Estimates, from a fitted model

# ML-estimated bandgap [electronvolts]; ML-estimated bulk modulus B [GPa]; ML-estimated average atomic volume [Å³]; ML-estimated thermal conductivity [W/(m K)]
Zr2CrAgS6 (zirconium chromium silver sulfide) (P2/c, No. 13), 1.0 71 20.1 1.32
Cd6ClPSe5, 1.8 44.0 26.4 1.01
In1.8236Ga0.0564Sb0.112S3, 2.2 47.0 23.2 1.33
FeV2BiO8, 1.6 88 13.06 1.92
O4Sb2Sr, 3.3 30.8 18.28 1.92
AlNO6Te, 3.8 52 12.65 4.51
InBiS3 (indium bismuth sulfide), 1.4 43.7 23.6 0.82
Na5AgGe2S6.3O0.7, 2.9 31.0 22.3 0.67
Tl5AuSe12 (thallium gold selenide), 0.9 27.5 27.5 0.488
Rb3Dy2Br9, 4.8 14.9 35.4 0.57
CaV4O11 (calcium vanadium oxide), 2.0 78 13.09 2.21
Sr0.9Cd0.1GaAsO5, 4.5 93 13.23 2.34
Hf1.54Ti0.46O4, 3.8 178 11.31 3.12
K0.85Na0.15AuI4O12, 2.6 29.6 16.11 1.09
Ge3Bi3.4As0.6O12, 3.8 62 14.90 1.76
H7In5S (P21/c, No. 14), 2.2 22.3 16.99 2.49
CdS0.99Te0.01, 2.4 61 25.1 9.5
HoYbO3 (holmium ytterbium oxide), 4.4 155 13.52 3.68
MnIn0.5Sn1.5PbS5, 1.2 44.2 22.8 0.80
TlAgS2, 1.3 45.5 25.0 1.06
Ag6Mo3O20Se4, 3.1 44.7 13.97 0.77
Na2ZnO2 (sodium zinc oxide), 3.4 62 13.49 4.48
Ga1.76Fe0.24S3 (gallium iron sulfide), 2.4 47.8 21.4 2.77
KS6SbZr2, 1.8 27.7 25.4 1.18